Crystal, Method, Remark, Electron barrier [eV]
Zr3Au deposited on InAlAs2(001), ML-r²SCAN with HSE06 band edges, this method failed a lab check, 0.39
V3Pd deposited on 4H-SiC(000-1), ML-r²SCAN with HSE06 band edges, this method failed a lab check, 1.23
cobalt disilicide deposited on β-Ga2O3(-201), ML-r²SCAN with HSE06 band edges, this method failed a lab check, -0.11
ScPt3 deposited on β-Ga2O3(100), ML-r²SCAN with HSE06 band edges, this method failed a lab check, 0.42
HfNi2Si2 on O-terminated diamond(110), ML-r²SCAN with HSE06 band edges, this method failed a lab check, 3.11
Zr5Si3 deposited on AlGaN2(000-1), ML-r²SCAN with HSE06 band edges, this method failed a lab check, 1.73
NiGa on AlGaN2(10-10), ML-r²SCAN with HSE06 band edges, this method failed a lab check, 1.95
VPt3 deposited on InGaP2(110), ML-r²SCAN with HSE06 band edges, this method failed a lab check, 0.84
Ca5Au2 deposited on c-BN(001), ML-r²SCAN with HSE06 band edges, this method failed a lab check, 3.19
IrSn2 deposited on SiGe(110), ML-r²SCAN with HSE06 band edges, this method failed a lab check, 0.81
Au3Cu deposited on AlGaN2(0001), ML-r²SCAN with HSE06 band edges, this method failed a lab check, 1.67
"vanadium aluminum carbide deposited on silicon(001), with segregated Pt", ML-r²SCAN with HSE06 band edges, this method failed a lab check, 0.56